Estimated by a model fitted to DFT

| Crystal | Space group | Case | Theory | Remark | Result |
|---|---|---|---|---|---|
| GaN | P63mc | As migration by the vacancy mechanism, wurtzite, on N's site, paired with a vacancy of N, charge +3 | ML-predicted r2SCAN | - | migration enthalpy 3.22 eV |
| C | Fd-3m | In_C-C_i pair | ML-estimated HSE06 | shallow levels aren't counted | -1/-2 level relative to the VBM 4.39 eV |
| polar orthorhombic HfO2 | - | Al at a Hf site paired with a Nb_Hf substitution | ML-predicted HSE06 | - | neutral-state association energy 3.21 eV |
| 4H-SiC | P63mc | Al_Si-Mn_i pair | surrogate HSE06 | shallow levels aren't counted | +1/0 thermodynamic level (from VBM) 1.68 eV |
| InGaZnO4 | P2/m | Be_Zn-Na_i complex, an ordered alloy | surrogate HSE06 | - | binding energy in the neutral charge state 0.25 eV |
| θ-Al2O3 | - | V_Al-V_Al complex | estimated HSE06 | - | defect-pair binding energy for v_Al(-1) + v_Al(0) → v_Al–v_Al(-1) 0.89 eV |
| HfZrO4 | Pc | complex of a La atom occupying a Hf site and W in place of one Zr atom, an ordered alloy | estimated HSE06 | shallow levels aren't counted | transition level above valence band (-4/-5) 5.48 eV |
| alpha-SnO | - | C replacing an O atom next to La replacing a Sn atom | estimated HSE06 | shallow levels aren't counted | transition level for +3/-1 relative to the VBM 0.47 eV |
| rutile SnO2 | - | Hf on Sn's site next to Li on Sn's site | ML-estimated HSE06 | - | binding energy (positive if they attract) (Hf_Sn(0) + Li_Sn(-1) → Hf_Sn–Li_Sn(-1)) 0.73 eV |
| beta-Si3N4 | - | Ca occupying one Si site next to one B atom in place of a host Si atom | estimated HSE06 | - | binding energy (positive if they attract) (B_Si(0) + Ca_Si(0) → B_Si–Ca_Si(0)) 1.5 eV |
| anatase (TiO2) | - | C at a site normally held by O as a nearest neighbour of Na at an interstitial site | ML-predicted HSE06 | - | binding energy (Fermi level at the host's own trapped hole's level) -0.4 eV |
| zinc-blende CdTe | - | W_Cd with a neighbouring V_Cd in charge state -2 | ML-HSE06 | - | long-range migration barrier 1.72 eV |
| Si-I | - | Se at a Si site beside Ag in place of one Si atom | ML-predicted HSE06 | - | binding energy for Ag_Si(0) + Se_Si(+1) → Ag_Si–Se_Si(+1) 1.76 eV |
| α-quartz SiO2 | - | arsenic replacing an oxygen atom next to oxygen replacing a silicon atom | ML-predicted HSE06 | - | binding energy (positive if they attract) (As_O(-1) + O_Si(-1) → As_O–O_Si(-2)) 3.01 eV |
| LiTaO3 | R3c | Hf atom at an interstitial site in the +2 charge state, rhombohedral | ML-estimated HSE06 | - | migration barrier 2.03 eV |
| Si2N2O | Cmc21 | one H atom in an interstitial position adjacent to As substituting for Si | surrogate HSE06 | - | defect-pair binding energy for As_Si(-1) + H_i(-1) → As_Si–H_i(-2) 0.14 eV |